ML-r²SCAN+U+rVV10 predicts that Ga2TiF8 (space group C2/m) has a predicted VBM–CBM gap of 2.26 eV. ML-hybrid DFT (HSE06) predicts that a S vacancy (V_S) in DySbS4 (space group I4_1/acd) (remark: further charges may be stable; 4f levels left out) has a charge-state transition level (1+/0) referenced to the VBM of 0.79 eV. ML-r²SCAN with HSE06 band edges gives interstitial Na in Pb2ZrTiO6 (space group R3m) (in the growth that favours it most) (remark: further charges may be stable) an E_form (E_F at midgap) of 1.66 eV. ML-r²SCAN+rVV10 with HSE06 band edges gives the orthorhombic BaTiO3(100)/tetragonal LaOF(001) interface a barrier height for holes going from the film to the substrate of -0.63 eV. ML-hybrid DFT (HSE06) predicts that Ca2TaWO6 (space group Fm-3m) has a predicted VBM–CBM gap of 0.96 eV. ML-DFT (r2SCAN) gives YZrAsO6 (space group P-31c) (at T = 300 K) a κ_lat without phonon-isotope scattering of 6.6 W m⁻¹ K⁻¹. ML-DFT (r2SCAN) gives LaAmGe4O10 (space group P-31m) (at T = 300 K) a κ_lat without phonon-isotope scattering of 3.7 W m⁻¹ K⁻¹. ML-DFT (r2SCAN) predicts that (GeO2)0.43(ZnO)0.35(SnO2)0.22 glass (remark: a learned potential made the glass) has a total dielectric constant (electronic + ionic) of 11.2.